Machine-learning estimates, not calculations

When P4_2/mnm MoO2(100) deposited on F-43m Li2AgSb(100) is calculated with estimated r2SCAN+rVV10 (remark: this method failed a lab check: work of separation), the work of separation is 1.16 J/m².